These calculated values have been blurred a little, so none is exact

[approximate DFT-HSE06] wurtzite AlN [P63mc], C on N's site next to a vacancy of Al (remark: C_N–v_Al(+2) can rearrange into a lower defect; C_N–v_Al(+2) may not be converged; C_N–v_Al can rearrange into a lower defect; v_Al can rearrange into a lower defect): pairing energy (C_N^• + Va_Al^• → (C_N-Va_Al)^••, energy cost of separating the pair) = 5.42 eV